Machine-learning estimates, not calculations

With ML-predicted r2SCAN+rVV10, we obtain for Pnnm CuSe2(001) on P-62m Pd2Si(10-10) a work of separation of 1.88 J/m².
With ML-predicted r2SCAN+rVV10, we obtain for a film of cubic MgSe₂(110) on rutile-type CoF₂(110) a work of separation of 1.3 J/m².
Calculations on R-3c Cr2O3(01-12) on P42/nmc ZrO2(100) with ML-predicted r2SCAN+rVV10 yield a work of separation of 1.56 J/m².
Calculations on a film of tetragonal TaAs(103) on hexagonal YSi₂(112̄0) with ML-predicted r2SCAN+rVV10 yield a work of separation of 1.61 J/m².
With ML-predicted r2SCAN+rVV10, we obtain for I4/mcm Ir3Si(001) on Fd-3m La2Sn2O7(100) (remark: this method failed a lab check: work of separation) a work of separation of 2.08 J/m².
With ML-predicted r2SCAN+rVV10, we obtain for a film of hexagonal Tc(0001) on α-V₃S(110) a work of separation of 4.22 J/m².
Calculations on a film of cubic ZrRu(111) on hexagonal PbI₂(0001) [4H polytype] with ML-predicted r2SCAN+rVV10 (remark: this method failed a lab check: work of separation) yield a work of separation of 1.19 J/m².
With ML-predicted r2SCAN+rVV10, we obtain for a film of hexagonal Pt₂B(101̄0) on hexagonal close-packed Os(101̄0) a work of separation of 4.42 J/m².
Calculations on a film of cubic RuAl(111) on orthorhombic PdSi(011) with ML-predicted r2SCAN+rVV10 yield a work of separation of 5.14 J/m².
Calculations on a film of D03 Fe₃Si(111) on tetragonal TiAl(110) with ML-predicted r2SCAN+rVV10 yield a work of separation of 3.54 J/m².
Calculations on a film of cubic GaAs(100) on orthorhombic Sr₃P₄(100) with ML-predicted r2SCAN+rVV10 yield a work of separation of 1.83 J/m².
Calculations on a film of cubic TaN(100) on orthorhombic Pd₃S(111) with ML-predicted r2SCAN+rVV10 yield a work of separation of 2.53 J/m².
Calculations on a film of monoclinic Sr₂Ru₃O₁₀(100) on body-centered cubic V(110) with ML-predicted r2SCAN+rVV10 yield a work of separation of 4.29 J/m².
Calculations on a film of orthorhombic BaCO₃(101) on tetragonal BiOBr(001) with ML-predicted r2SCAN+rVV10 yield a work of separation of 0.24 J/m².
With ML-predicted r2SCAN+rVV10, we obtain for a film of cubic CaS(100) on orthorhombic SrBi₂Ta₂O₉(100) a work of separation of 1.14 J/m².
Calculations on a film of tetragonal FeNi(001) on rhombohedral BaNiF₆(101̄0) with ML-predicted r2SCAN+rVV10 (remark: this method failed a lab check: work of separation) yield a work of separation of 2.23 J/m².
Calculations on a film of cubic CoAl(100) on cubic Fe₃O₄(100) with ML-predicted r2SCAN+rVV10 yield a work of separation of 3.56 J/m².
Calculations on a film of hexagonal Nb₃Te₄(101̄0) on tetragonal TiGa₃(112) with ML-predicted r2SCAN+rVV10 yield a work of separation of 1.46 J/m².
Calculations on a film of hexagonal MoN(112̄0) on rhombohedral MgPSe₃(0001) with ML-predicted r2SCAN+rVV10 (remark: this method failed a lab check: work of separation) yield a work of separation of 1.28 J/m².
Calculations on a film of hexagonal CuS(0001) on Co2Si-type Ni₂Ge(100) with ML-predicted r2SCAN+rVV10 yield a work of separation of 1.81 J/m².
With ML-predicted r2SCAN+rVV10, we obtain for a film of monoclinic NbSb₂(101̄) on tetragonal AlInP₂(100) [zincblende (110)] (remark: this method failed a lab check: work of separation) a work of separation of 0.9 J/m².
With ML-predicted r2SCAN+rVV10, we obtain for P4/mbm Nb3B2(110) on P42/mnm SnO2(100) (remark: this method failed a lab check: work of separation) a work of separation of 4.69 J/m².
With ML-predicted r2SCAN+rVV10, we obtain for a film of tetragonal Y₂BiO₂(001) on α-NaFeO2-type KBiS₂(112̄0) (remark: this method failed a lab check: work of separation) a work of separation of 1.57 J/m².
With ML-predicted r2SCAN+rVV10, we obtain for P6/mmm YbSi2(11-21) on I4/m Ti5Se4(100) a work of separation of 1.26 J/m².
With ML-predicted r2SCAN+rVV10, we obtain for the W(110)/rhombohedral MoB2-type MoB₂(011̄2) interface (remark: this method has passed no lab check, and failed one on pairs that react) a work of separation of 4.45 J/m².
Calculations on a film of tetragonal ZrAl₃(001) on tetragonal MgAs₄(100) with ML-predicted r2SCAN+rVV10 (remark: this method failed a lab check: work of separation) yield a work of separation of 1.54 J/m².
With ML-predicted r2SCAN+rVV10, we obtain for a film of orthorhombic Y₄C₅(100) on cubic Ti₂C(111) a work of separation of 2.45 J/m².
Calculations on Cmcm YSi(010) on Imm2 Cu2GeTe3(010) with ML-predicted r2SCAN+rVV10 yield a work of separation of 1.3 J/m².
Calculations on a film of cubic YB₁₂(110) on hexagonal TiSe(101̄0) with ML-predicted r2SCAN+rVV10 yield a work of separation of 2.26 J/m².
Calculations on a film of α-Al(110) on orthorhombic ScGe₂(010) with ML-predicted r2SCAN+rVV10 yield a work of separation of 2.15 J/m².
With ML-predicted r2SCAN+rVV10, we obtain for a film of orthorhombic SrSn(001) on hexagonal ZrB₂(112̄0) a work of separation of 1.76 J/m².
Calculations on Pm-3m NiAl(110) on I4/mmm Bi2O2Te(103) with ML-predicted r2SCAN+rVV10 (remark: this method failed a lab check: work of separation) yield a work of separation of 1.28 J/m².